Formula, Symmetry, Case, Functional, Remark, Result
Ba2Hg2B2TeO10, No. 64, -, ML-r2SCAN meta-GGA, -, electron band mass 0.59 mₑ
Ho4GaSbS9, No. 41, sulfur-on-holmium antisite defect (SHo), ML-DD-RSH-CAM, further charges may be stable; 4f levels left out, (0/-1) charge transition level above the VBM 1.24 eV
BaTixGe1−xO3 (x = 0.5)/PbSnxTi1−xO3 (x = 0.25) heterojunction on CaTiO3(001), -, -, an ML model of a dielectric-dependent hybrid + SOC, this method failed a lab check, band offset VBM(BaTi0.5Ge0.5O3) − VBM(PbSn0.25Ti0.75O3) -1.26 eV
Ba4Sr4Al4Au5, No. 11, -, ML-r2SCAN meta-GGA, -, incompressibility 31.1 GPa
HgAl2SnP4, No. 82, -, ML-r2SCAN meta-GGA, -, electronic contribution to the dielectric constant from r2SCAN 9.9
Zn2SbCl, No. 122, -, ML-r2SCAN meta-GGA, -, estimated band gap E_g 1.45 eV
InxAl1−xSb (x = 0.8125)/CdxMg1−xTe (x = 0.6875) heterojunction on In0.375Al0.625Sb(001), -, -, ML-HSE06 + SOC, this method failed a lab check, band offset VBM(In0.8125Al0.1875Sb) − VBM(Cd0.6875Mg0.3125Te) 0.89 eV
Zn2OSe, I-42d, "(110) surface, from the bulk band edges", ML-HSE06 hybrid DFT, -, IP 6.33 eV